Output of a DFT surrogate for possibly hypothetical materials (not first-principles results):

ML-r2SCAN+rVV10 with HSE06 band edges gives orthorhombic perovskite-structured SrHfO3 (001) with an Ir (111) overlayer a Schottky barrier Φ_n of 2.63 eV.

ML-r2SCAN+rVV10 with HSE06 band edges gives orthorhombic perovskite-structured YAlO3 (100) with a CoAl (110) overlayer a Schottky barrier Φ_n of 3.23 eV.

ML-r2SCAN+rVV10 with HSE06 band edges predicts that rutile-structured ZnF2 (110) with a Ti (0001) overlayer has a Schottky barrier Φ_n of 1.13 eV.

ML-r2SCAN+rVV10 with HSE06 band edges gives Ag(111) on BaO(001) (rock salt structure) a Schottky barrier Φ_n of 2.05 eV.

ML-r2SCAN+rVV10 with HSE06 band edges gives BaO-terminated cubic perovskite-structured BaSnO3 (001) with a TiAl (101) overlayer a Schottky barrier Φ_n of -0.71 eV.

ML-r2SCAN+rVV10 with HSE06 band edges predicts that La-terminated X1 oxyorthosilicate-structured La2SiO5 (010) with a Sn (100) overlayer has a Schottky barrier Φ_n of 2.42 eV.

ML-r2SCAN+rVV10 with HSE06 band edges predicts that rock salt-structured NaF (110) with a Sn (100) overlayer has a Schottky barrier Φ_n of 3.46 eV.

ML-r2SCAN+rVV10 with HSE06 band edges predicts that trigonal boria-structured B2O3 (01−11) with a Co (0001) overlayer has a Schottky barrier Φ_n of 3.38 eV.

ML-r2SCAN+rVV10 with HSE06 band edges predicts that Ca-terminated orthorhombic perovskite-structured CaZrO3 (010) with a Fe (110) overlayer has a Schottky barrier Φ_n of 1.58 eV.

ML-r2SCAN+rVV10 with HSE06 band edges predicts that SiC (11−20) (4H type) with a Ni (001) overlayer has a Schottky barrier Φ_n of 1.63 eV.

ML-r2SCAN+rVV10 with HSE06 band edges predicts that Ru(0001) on Ta2O5(100) (B-type pentoxide structure) has a Schottky barrier Φ_n of 1.21 eV.

ML-r2SCAN+rVV10 with HSE06 band edges gives rock salt-structured LiF (001) with a Fe (110) overlayer a Schottky barrier Φ_n of 5.75 eV.